Neural-network predictions for materials that may not exist (not calculations):

Compound	Space group	Method	Result
Y3Hf8Cu4B4As8	Pmm2	ML-DFT-r2SCAN	elastic constant (C33) 261 GPa
Mg2NiAg	P4/mmm	ML-DFT-r2SCAN	transverse sound speed 2.53 km/s
Ta2NbZn4CdSb2	C2/m	ML-DFT-r2SCAN	least unscreened plasma energy over polarisations 2.26 eV
TlRa2CeO6	I4/m	ML-DFT-r2SCAN	r2SCAN gap without the coupling 1.73 eV